Machine-learning estimates, not calculations

We ran surrogate r2SCAN+rVV10 on Os(0001) on top of Si-terminated Mo3Si(110) (A15 type) (remark: this method has passed no lab check, and failed one on pairs that react) and found that its work of separation W_sep is 5.1 J/m2.
We ran surrogate r2SCAN+rVV10 on Pm-3m MgPd(110) on Fm-3m Co(111) and found that its work of separation W_sep is 3.1 J/m2.